Please note that all values here are machine-learned estimates of the indicated method's results, not actual calculations or measurements. Some random noise has been added.

Estimated defect-defect binding energy for a defect pair in cuprite Cu2O with substitutional Cl on the O site next to an empty Cu lattice site (remark: all defects neutral) (ML-predicted HSE06): 2.8 eV.
For interstitial Mo at the plane of contact between W (bcc) and Si(110) (remark: an idealized interface), the ML-predicted r2SCAN segregation energy per atom (most stable interface position minus a position inside the semiconductor) is about -2.0 eV.
Entry for the first-neighbour pair formed by one Ta atom in place of a host Al atom and the Si_As substitutional defect in AlAs: ML-predicted HSE06 neutral complex binding energy = 2.13 eV.
We report the ML-predicted HSE06 defect-defect binding energy for one Se atom in place of a host O atom and interstitial Mo in adjacent positions in the Al2O3 (R-3c) lattice (remark: all defects neutral) as 0.1 eV.
Next is the nearest-neighbour configuration of a single vanadium interstitial and Cd on the Si sublattice in SiGe, ordered as zinc blende (the real alloy is random), where ML-predicted HSE06 puts the neutral complex binding energy at about 1.7 eV.
The ML-predicted r2SCAN+rVV10 result for the relaxed work of adhesion of an overlayer of Cu(111) on SrF2(110) (fluorite structure) with Cl at a dose of 1.2e15 cm^-2 at the buried interface (remark: this method failed a lab check: a work of adhesion's change between two substrates) is 0.53 J/m2.
Note on CdTe (F-43m) containing the Bi_Cd substitutional defect and Sb at a site normally held by Te as nearest neighbours: pair dissociation energy (energy needed to split the neutral pair into isolated neutral defects) with ML-predicted HSE06 is 1.7 eV.
Density functional theory with ML-predicted r2SCAN puts the segregation energy (best interface site versus semiconductor bulk, negative values favour pile-up) for the TiAl3/Ge(111) heterointerface hosting Cl at an interstitial site (remark: an idealized interface) at -2.0 eV.
Next is an extra Al atom on the monolayer directly beside an extra Mo atom on the monolayer in monolayer MoS2 (remark: all defects neutral), where ML-predicted HSE06 puts the pairwise binding energy at 1.13 eV.
We report the ML-predicted HSE06 defect-pair binding energy (all species neutral, positive for attraction) for a single N atom replacing Sb directly beside Cr at an interstitial site in zinc-blende GaSb as 2.6 eV.
Our ML-predicted r2SCAN+rVV10 estimate of the relaxed separation work for an overlayer of W(110) on Co-ended FeSi-type CoSi(111) with 1.3e15 atoms/cm² of Cl at the buried interface (remark: this method has passed no lab check, and failed one on pairs that react) is 1.0 J/m².
The ML-predicted r2SCAN+rVV10 value of the relaxed separation work for Mo-ended rhombohedral MoB2-type MoB2(0001) covered first with 9.1 atoms/nm² of Cl and then with Au(111) (remark: this method has passed no lab check, and failed one on pairs that react) is about 0.4 J/m2.
For the first-neighbour pair formed by the Si-on-O substitution and Si occupying one O site in Ga2O3 (C2/m) (remark: all defects neutral), the pair binding energy at the ML-predicted HSE06 level of theory is -1.1 eV.
ML-predicted HSE06 pairwise binding energy for In at a site normally held by Si adjacent to one Cd atom in place of a host Ge atom in SiGe, ordered as zinc blende (the real alloy is random) (remark: all defects neutral): about 0.6 eV.
